AlGe3 [No. 115], Ge and Al on each other's sites, charge: 0; ML-r2SCAN; energy to exchange two nearby atoms: 0.37 eV
RePdZr [No. 62], Zr and Pd on each other's sites, charge: 0; ML-r2SCAN; energy to exchange two nearby atoms: 1.67 eV